A fitted model's guesses for real and hypothetical materials (not calculations):

Within ML-r2SCAN, amorphous Ni90P7Cr3 (remark: a learned potential made the glass) is found to have a material density of 8.66 g cm⁻³.

HgBi4Te2S (Cm) was studied in ML-r2SCAN+rVV10, where its bulk modulus B$_0$ equals 31.0 GPa.

Within ML-DD-RSH-CAM with spin-orbit coupling, SrZr(GaO3)2 (R-3) is found to have an estimated energy band gap of 7.48 eV.

Within ML-r2SCAN+rVV10, C21H14Bi2O2 (P-1) is found to have a heat of formation of -0.01 eV per atom.

Within ML-r2SCAN, AlF$_3$ (aluminum fluoride) (#191) is found to have a high-frequency dielectric constant ε$_∞$ (r2SCAN) of 1.86.

Within ML-r2SCAN+rVV10, Br1 P1 Sr1 Yb1 (#160) is found to have a plasma frequency of 0.80 eV.

The (110) surface of ZrTiCo6 (Fm-3m) was studied in ML-r2SCAN, where its E$_{vac}$ − E$_F$ equals 4.15 eV.

Cu1 In5 Rh6 (#12) was studied in ML-r2SCAN+rVV10, where its rigidity modulus equals 75 GPa.

Within ML-r2SCAN, amorphous Hf$_{0.61}$Al$_{0.39}$O$_{1.381}$N$_{0.283}$ (remark: a learned potential made the glass) is found to have a DC dielectric constant of 16.7.

Within ML-r2SCAN, Co5 Ge1 Mn2 (#8) is found to have an estimated energy band gap of 0.00 eV.

Ca4Ti6Nb3In2Pt45 (Cmmm) was studied in ML-r2SCAN, where its heat of formation equals -0.79 eV per atom.

amorphous Hf80Si11Zr9 oxynitride with 7% N was studied in ML-r2SCAN+rVV10 (remark: a learned potential made the glass), where its Young's modulus of elasticity equals 144 GPa.